Estimated by a model fitted to DFT

ML-estimated HSE06 predicts that the Ga_Al-Ni_i complex in wurtzite AlN has a pair binding energy at total charge +2 of 0.06 eV.
estimated HSE06 predicts that the C_B-Ga_N complex in cubic BN has a charge-conserving binding energy for C_B(+1) + Ga_N(+2) → C_B–Ga_N(+3) of 0.03 eV.
surrogate HSE06 predicts that a Ba_Zr substitution paired with fluorine replacing an oxygen atom in monoclinic ZrO2 in P21/c has a binding energy (positive if they attract) (Ba_Zr(-2) + F_O(+1) → Ba_Zr–F_O(-1)) of 0.9 eV.
ML-estimated HSE06 gives a complex of S in place of one O atom and S on the O site in alpha-quartz GeO2 in P3121 a binding energy with the Fermi level at the conduction band's bottom of 0.17 eV.